ML-r2SCAN+rVV10 predicts that the (102) surface of (O2)Mn2F9 in P21/m has a VBM depth below vacuum of 9.20 eV.
ML-r2SCAN+rVV10 predicts that bilayer TlKI$_{4}$ (remark: this method failed a lab check) has a separation energy per unit area of 0.210 J m-2.
ML-r2SCAN gives Sc$_{6}$MgSbO$_{2}$ in P4/mbm a ΔH$_{f}$ of -1.48 eV per atom.
ML-r2SCAN predicts that the (110) face of La$_{2}$PbO$_{4}$ in I-42d has a surface formation energy of 0.71 J m-2.
ML-HSE06 gives Ga vacancy in K3Ga2Ge3P6 in I-43m (remark: further charges may be stable) a (0/−1) acceptor level above the valence band of 0.40 eV.
ML-r2SCAN+rVV10 gives bilayer CuTe2Rh (remark: this method failed a lab check) a separation energy per unit area of 0.578 J m-2.
ML-r2SCAN predicts that Al$_{8}$Mo$_{2}$Mg in C2/m has a shear modulus G of 86 GPa.
ML-r2SCAN predicts that WNbKO$_{6}$ in Imma has a m$_{e}$* of 1.33 m₀.
ML-r2SCAN predicts that the (001) surface of Sr4PtBO3N in P4/nmm has a WF of 1.43 eV.
ML-r2SCAN+rVV10 gives I41md TaP(103) on P-3m1 CaMg2N2(0001) (remark: this method failed a lab check) a work of separation per unit area of 1.33 J m-2.
ML-HSE06 + spin-orbit coupling predicts that the In$_{0.375}$Al$_{0.25}$Ga$_{0.375}$Sb/MgS$_{0.4375}$Se$_{0.1875}$Te$_{0.375}$ heterojunction on a (001) GaSb substrate (remark: this method failed a lab check) has a conduction band lineup (second layer measured from the first layer) of 0.35 eV.
ML-r2SCAN predicts that the largely disordered RuTa/amorphous Al$_{2}$O$_{3}$ interface (remark: a learned potential made the glass; this method failed a lab check) has an effective gate work function φ$_{m}$,eff of 4.12 eV.
ML-r2SCAN gives Rh$_{2}$Co in Pbca a ΔH$_{f}$ of 0.04 eV per atom.
ML-r2SCAN predicts that Al$_{0.76}$Si$_{0.18}$Ta$_{0.06}$O$_{1.65}$ glass (remark: a learned potential made the glass) has an estimated bandgap with tail states of 4.17 eV.
ML-r2SCAN gives SnPt$_{7}$Sb$_{2}$ in I4/mmm an estimated energy band gap of 0.00 eV.
ML-r2SCAN predicts that SiTiO$_{x}$N$_{y}$ glass (Si:Ti = 88:12, O:N = 64:36) (remark: a learned potential made the glass) has an estimated bandgap with tail states of 1.98 eV.